Properties predicted by machine learning for materials that may not exist (not calculations):

[an ML model of the study of adsorption in HSE06 (starting from r2SCAN's structures)] NdPd3Te4(211) surface (Pm-3n): adsorption energy of N by HSE06 = 1.67 eV
[ML-r2SCAN] Sr12Zr3Si2Ru2Rh (R3): plasma frequency = 1.48 eV